Estimated by a model fitted to DFT

monoclinic ZrO2 [P21/c], Mg on Zr's site next to Se on O's site
functional: surrogate HSE
binding energy (positive if they attract) (Fermi level at the conduction band's bottom): 0.71 eV

wurtzite GaN [P63mc], vacancy of N next to interstitial Na
functional: estimated HSE
binding energy (positive if they attract) (v_N(0) + Na_i(+1) → v_N–Na_i(+1)): 0.54 eV